Estimated by a model fitted to DFT

| Crystal | Symmetry | Case | Theory | Migration barrier [eV] |
|---|---|---|---|---|
| HfO2 | P21/c | C migration by the vacancy mechanism, monoclinic, on Hf's site, paired with a vacancy of Hf, charge -4 | estimated r²SCAN | 4.05 |